Task: estimate the ML-r2SCAN meta-GGA result for orthorhombic AgInCr₄S₈ (space group Imm2).
Answer: effective mass of electrons 0.54 m_e

Q: What does ML-r²SCAN+rVV10 give for orthorhombic GdYMgMoSe₆ (space group Pnma)?
A: The effective mass of electrons is 1.28 m_e.